Estimates, from a fitted model

Columns: ML-estimated band gap [eV]; ML-estimated bulk modulus [GPa]
Ta0.1Nb0.9Tl3Se4 [P-43m] | 1.75 23
Cu0.635Ga0.372Sb0.248Ge0.375S2 | 2.03 48
BaHgSn0.01Ge0.99Se4 | 2.44 29
BaMg2WN4 | 2.83 100
Er2(WO4)3 | 3.91 73
CeY3Se0.36S5.64 | 1.75 76
Sn0.15Te0.1Pb0.9Se0.85 | 0.15 49
InNa(PS3)2 | 2.61 25
Gd2O2.9S0.1 | 5.20 130
ScLiSe2 | 2.17 48
CeZnFe5O10 | 1.59 170
NaHo0.85La0.15S2 [R-3m] | 3.73 48
InAs0.26Sb0.74 [F-43m] | 0.13 50
La0.94Y0.06As | 0.44 79
RbNa2H3O3 | 5.10 24
Co0.88Ni0.12TiO3 [R-3] | 2.20 180